compound  method  remark  dens. [g/cm^3]
amorphous Ni54Na24Nb22 oxide  ML-r2SCAN+rVV10  a learned potential made the glass  4.7
a-Ge₁₈Te₂₀S₆₂ (at.%)  ML-r2SCAN+rVV10  a learned potential made the glass  3.3
a-ZnO–SnO₂–WO₃ (51 mol% ZnO, 28 mol% SnO₂, 21 mol% WO₃)  ML-r2SCAN+rVV10  a learned potential made the glass  6.3
a-ZrO₂–Sc₂O₃–TiO₂ (51.5 mol% ZrO₂, 19.8 mol% Sc₂O₃, 28.7 mol% TiO₂)  ML-r2SCAN+rVV10  a learned potential made the glass  4.7